Calculated results with some random noise added

approximate HSE06 predicts that fluorine at the oxygen position next to lanthanum at the zirconium position (F_O–La_Zr) in monoclinic ZrO₂ (P2₁/c, No. 14) (remark: at or just beyond a band edge in HSE06) has a (2-/0) defect level above the top of the valence band of 5.29 eV. approximate HSE06 predicts that Si vacancy in ZrSiO4 (I41/amd) (remark: v_Si(0) can rearrange into a lower defect; the host may rearrange around v_Si(0); the host may rearrange around v_Si(-1); v_Si can rearrange into a lower defect) has an acceptor ionization energy (-/0) of 2.33 eV. approximate HSE06 predicts that magnesium at the gallium position next to the gallium vacancy (Mg_Ga–V_Ga) in GaN (remark: Mg_Ga–v_Ga can rearrange into a lower defect) has a (2-/-) defect level above the top of the valence band of 1.59 eV. approximate HSE06 predicts that boron at a substitutional site next to magnesium at a substitutional site (B_C–Mg_C) in C (Fd-3m, No. 227) has a (2-/-) defect level above the top of the valence band of 4.42 eV. approximate HSE06 gives indium at the hafnium position next to the hydrogen interstitial (In_Hf–Hᵢ) in baddeleyite-type HfO₂ a (0/+) defect level above the top of the valence band of 0.45 eV. approximate HSE06 predicts that C on Si's site next to Ti on Si's site in β-Si3N4 (P63/m) has an acceptor ionization energy (-/0) of 3.54 eV. approximate HSE06 gives gallium on the arsenic site next to tellurium at the arsenic position (Ga_As–Te_As) in GaAs a (0/+) defect level above the top of the valence band of -0.02 eV. approximate HSE06 gives a selenium divacancy (V_Se–V_Se) in 2H-WSe₂ (remark: at or just beyond a band edge in HSE06) a (2-/-) defect level above the top of the valence band of 1.33 eV. approximate HSE06 predicts that fluorine at the carbon position next to the silicon vacancy (F_C–V_Si) in 4H-SiC has a (2-/-) defect level above the top of the valence band of 2.89 eV. approximate HSE06 predicts that carbon at the nitrogen position next to sulfur at the nitrogen position (C_N–S_N) in AlN has a (0/+) defect level above the top of the valence band of 0.88 eV. approximate HSE06 gives the germanium vacancy next to the hydrogen interstitial (V_Ge–Hᵢ) in zinc-blende Si₀.₅Ge₀.₅ (an ordered alloy) (remark: v_Ge–H_i(-2) can rearrange into a lower defect; v_Ge–H_i(-3) can rearrange into a lower defect; at or just beyond a band edge in HSE06) a (3-/2-) defect level above the top of the valence band of 1.48 eV. approximate HSE06 gives C on O's site next to interstitial H in bixbyite In2O3 (Ia-3) (remark: C_O–H_i(+7) may not be converged; the host may rearrange around C_O–H_i(+5); C_O–H_i(+5) may not be converged) a (5+/7+) defect level above the top of the valence band of 1.11 eV. approximate HSE06 gives arsenic at the silicon position next to the oxygen vacancy (As_Si–V_O) in α-quartz SiO₂ an acceptor ionization energy (-/0) of 5.05 eV. approximate HSE06 gives zirconium at the yttrium position next to the hydrogen interstitial (Zr_Y–Hᵢ) in bixbyite Y₂O₃ an acceptor ionization energy (-/0) of 5.56 eV. approximate HSE06 predicts that C on O's site next to N on O's site in HfZrO4 (Pc) (an ordered alloy) (remark: a level of C_O–N_O may be missing) has a (3-/-) defect level above the top of the valence band of 3.97 eV. approximate HSE06 predicts that aluminum at the scandium position next to nitrogen at the oxygen position (Al_Sc–N_O) in cubic Sc₂O₃ (remark: Al_Sc–N_O(+5) can rearrange into a lower defect; the host may rearrange around Al_Sc–N_O(+5)) has a (4+/5+) defect level above the top of the valence band of 0.01 eV. approximate HSE06 predicts that C on O's site next to Zn on Al's site in alpha-Al2O3 (R-3c) (remark: C_O–Zn_Al(+3) has rearranged away from the named sites) has a (2+/3+) defect level above the top of the valence band of 2.8 eV. approximate HSE06 predicts that a nitrogen–silicon divacancy (V_N–V_Si) in sinoite (Si₂N₂O) (remark: v_N–v_Si can rearrange into a lower defect) has a (0/+) defect level above the top of the valence band of 1.1 eV. approximate HSE06 gives N on O's site next to Y on Hf's site in HfSiO4 (I41/amd) (remark: N_O–Y_Hf(+4) may not be converged; the host may rearrange around N_O–Y_Hf(+1); the host may rearrange around N_O–Y_Hf(+4)) a (+/4+) defect level above the top of the valence band of 1.13 eV. approximate HSE06 predicts that calcium at the gallium position next to the hydrogen interstitial (Ca_Ga–Hᵢ) in monoclinic Ga₂O₃ has a (0/+) defect level above the top of the valence band of 0.28 eV. approximate HSE06 predicts that fluorine at the sulfur position next to selenium at the sulfur position (F_S–Se_S) in 2H-MoS₂ (P6₃/mmc, No. 194) (remark: F_S–Se_S(0) has its parts in two layers) has a (0/+) defect level above the top of the valence band of 0.17 eV.